Estimates, from a fitted model

ML-estimated bulk modulus K [GPa]
AsClNi3O4 80
Zn0.8Fe0.2Se 60
Ti1.007S1.84O0.16 50
TiC2 210
RbPb2I5 12
CdF7Mg2Na 73
TaC0.9462N0.0498 (Fm-3m) 350
Nb0.18Si0.82 160
C3Fe3Sc2 180
BaIrO6Te 90
Cr2NbO8Sb 190
Sr3Ta2O8 100
Cs0.75Rb0.25Se4 12
Ag3KO6Rh2 (C2/m) 90
MnCu0.92Ta0.08Sb 65
Mo3NPt2 380
Ta0.29W0.71B 340
GeH2O3 48
Al6.3Hf6Pt0.7 140
Ta0.09W0.91B 360
Br7Sb4 16
MnNNi3 180
BPt3 260
Ba2.25Ca0.75MoNbO8.5 80
Na14Fe2O9 54
CsPt3 80
La3.5Si0.5 32
Ca0.98Sr0.02CO3 70
CdCu2F7K 53
In0.95Sn0.05 41
CCuInZr 130
Fe8Pt4Ta4Zr3 220